Predictions of a model fitted to DFT for materials that may not exist

ML-r²SCAN+rVV10 gives amorphous Hf66B34 oxide (remark: a learned potential made the glass) an elastic modulus (E) of 121 GPa. ML-r2SCAN gives melt-quenched amorphous Al3B75H22 (density 1.876 g/cm³) (remark: a learned potential made the glass) a static dielectric constant of 10.9. ML-r²SCAN+rVV10 predicts that the TaFeTe4 bilayer (remark: this method failed a lab check) has a work of adhesion (Wad) of 0.360 J m⁻². ML-r2SCAN gives the (11-20) surface of Sr2IrSi [R3m] a surface energy per unit area of 0.68 J m⁻². an ML model of a dielectric-dependent hybrid+SOC gives β-Al0.75Ga1.25O3/β-Al0.25In0.25Ga1.5O3 on β-Al0.75Ga1.25O3(−201) (remark: this method failed a lab check) a conduction band lineup (β-Al0.25In0.25Ga1.5O3 measured from β-Al0.75Ga1.25O3) of -0.54 eV. ML-r2SCAN gives HfScTaGa4 [I4/mmm] a B0 of 122 GPa. ML-r²SCAN+rVV10 with HSE06 band edges gives 1L phosphorene in contact with Ni(111) (remark: this method failed a lab check) an electron barrier height of 0.57 eV. ML-r2SCAN predicts that Sr5Cu2OF17 [P42/nmc] has an isotopically pure average lattice thermal conductivity at 300 K (r2SCAN, BTE) of 1.38 W/(m K). ML-r²SCAN+rVV10 predicts that AuGa4Se7 [Pmn21] has a formation energy per atom of -0.49 eV per atom. ML-r²SCAN and r²SCAN+rVV10 gives BaSrHgP2 [Cmc21] a static εr of 20.2. ML-r²SCAN with HSE06 band edges predicts that a hydrogen interstitial in Cu2HfTe2Se [C2/m] (remark: further charges may be stable) has a charge-state transition level (0/+1) referenced to the VBM of 0.22 eV. ML-HSE06+SOC gives Si0.59375Ge0.28125Sn0.125/Ge0.78125Si0.21875 on GaAs(110) (remark: this method failed a lab check) a valence band lineup (Si0.59375Ge0.28125Sn0.125 measured from Si0.21875Ge0.78125) of -0.12 eV. ML-r²SCAN+rVV10 with HSE06 band edges predicts that TaNi3(010) (Pmmn)/CuI(111)B (F-43m), coincidence cell 3 (remark: this method failed a lab check) has an electron barrier height of 1.71 eV. ML-r2SCAN predicts that Sr3Al2Fe4CN3 [P-3m1] has a plasma energy of 1.86 eV. ML-r2SCAN gives melt-quenched amorphous Hf0.5Zr0.41Si0.09O0.762N0.825 (remark: a learned potential made the glass) a static dielectric constant of 25.4. ML-r²SCAN+U and HSE06 gives ZnVO3 [Cc] an ε_inf of 5.50. ML-r²SCAN+rVV10 gives Fr6Bi2P4Pd3 [Pban] an estimated E_gap of 0.77 eV. ML-HSE06 predicts that carbon incorporated on the nitrogen sublattice in thorium nitride bromide (ThNBr) [P4/nmm] (remark: further charges may be stable) has a charge-state transition level (0/+1) referenced to the VBM of 1.10 eV. ML-r²SCAN on a learned potential's paths predicts that lanthanum hopping between interstitial positions in LaV3S9 [P21/m] (ion charge: 3, path: the easiest) has a migration energy of 1.68 eV. ML-HSE06 predicts that melt-quenched amorphous 60.3SiO2·23.7Al2O3·11.5MgO·4.5Sc2O3 (remark: a learned potential made the glass) has an estimated Eg (with band tails) of 5.61 eV. ML-r²SCAN+U predicts that MgMo2O2(P2O7)2 [P21/c] (at 300 K) has a lattice contribution to thermal conductivity in the isotopically pure limit of 2.12 W/(m K). ML-r²SCAN on a learned potential's paths gives vacancy-mediated oxygen self-diffusion in LiHgVO4 [P-421m] (ion charge: -2, path: the easiest) a migration energy of 0.63 eV. ML-HSE06 gives silicon incorporated on the arsenic sublattice in RbGe3As3 [Pnma] (remark: further charges may be stable) a charge-state transition level (−1/0) referenced to the VBM of 0.12 eV. ML-HSE06 on a learned potential's paths predicts that vacancy-mediated selenium self-diffusion in Sc3P2Se [P63/mmc] (ion charge: -2, path: the easiest) has a migration energy of 2.69 eV.